ML estimates for known or invented materials

We ran ML-DFT-r2SCAN on melt-quenched amorphous Ge-Sb-Se-Te (26 at.% Sb, 21 at.% Se and 17 at.% Te, balance Ge) (remark: a learned potential made the glass) and found that its DC dielectric constant is 30.6.

We ran ML-DFT-r2SCAN on Tb2SnH3 [P-3m1] and found that its ρ(300 K) is 33.3 μΩ cm.

When the HgCdTe (62.5% Hg)/Hg0.5Zn0.0625Mg0.4375Te interface on CdTe(001) is calculated with ML-HSE06 + SOC (remark: this method failed a lab check), the conduction band lineup (Hg0.5Zn0.0625Mg0.4375Te measured from Hg0.625Cd0.375Te) is 0.57 eV.

We ran ML-r2SCAN+rVV10 on Mn2SiS6 [C2/m] and found that its shear elastic modulus is 25.8 GPa.